ML-r2SCAN predicts that the selenium–zirconium anti-site defect pair in ZrSe (P-6m2, No. 187) (charge: 0) has an E_f (close antisite pair) of 7.46 eV.
ML-r²SCAN+rVV10 with HSE06 band edges predicts that ZrTe2 (0001) (P-3m1) on a CaMg2N2 (0001) (P-3m1) substrate (remark: this method failed a lab check) has an E_c − E_F at the interface of 2.95 eV.
an ML model of a dielectric-dependent hybrid with spin–orbit coupling gives Pb0.5Ba0.5TiO3/PbTiO3, strained to GdScO3 (001) (remark: this method failed a lab check) a valence band step from PbTiO3 to Ba0.5Pb0.5TiO3 of -0.26 eV.
ML-r2SCAN gives the rhodium–tin anti-site defect pair in Rh3Sn (Fm-3m, No. 225) (charge: 0) an E_f (close antisite pair) of 1.35 eV.